triclinic K8Cu7AgPt8S24 (P-1) by ML-r2SCAN → total IR intensity 3187 km/mol
Na2Hg3ZrSe6 (C2/m) by ML-r2SCAN shifted to the HSE06 gap → long-wavelength refractive-index anisotropy 0.36
triclinic Cs10K2Y11FeF48 (P1) by ML-r2SCAN → estimated ∂Eg/∂(ln V) 0.27 eV
Fe61B34Ni5 glass by ML-r2SCAN (remark: a learned potential made the glass) → average coordination number Z 11.8
tetragonal YLaCu2Ge2N2 (P4mm) by ML-r2SCAN → magnetic moment per atom 0.000 Bohr magnetons per atom
orthorhombic Al4SnBi (Pmmn) by ML-r2SCAN → imaginary part of the interband dielectric function at 0.5 eV 172
triclinic Sn2PH13C8O9 (P-1) by ML-r2SCAN+rVV10 → magnetic moment per atom 0.000 Bohr magnetons per atom
trigonal Ca2La6Cu3Si4Pt9 (P3m1) by ML-r2SCAN → avg. Im ε_inter for λ from 800 to 2500 nm 35.4